Neural-network predictions for known or invented materials.

Compound  Symmetry  Method  Predicted energy band gap [eV]
TaRh3Al2  P4/mmm  ML-r²SCAN  0.00
HfTi15S32  Ia-3d  ML-r²SCAN  0.19
Cu₃Hf₄TaTl  Cmcm, no. 63  ML-r²SCAN  0.00
Ca₂InMg  P6mm, no. 183  ML-r²SCAN  0.00
CrAgSb2OsO12  P4/mmm  ML-r2SCAN+rVV10  0.00
Ni₉Sr₂Y  R3̄m, no. 166  ML-r²SCAN  0.00
C6H6N2O3  P-1  ML-r2SCAN+rVV10  2.52
V5WRu6  P2/m  ML-r²SCAN  0.00
ordered In₀.₈₇₅Al₀.₁₂₅P  F4̄3m, no. 216  ML-TASK  2.08
Cr₅Ti₄V₃  Amm2, no. 38  ML-r²SCAN  0.00
FNaO  P2₁/c, no. 14  ML-r²SCAN  2.52
Cu₃Ga₂Y  P6/mmm, no. 191  ML-r²SCAN  0.00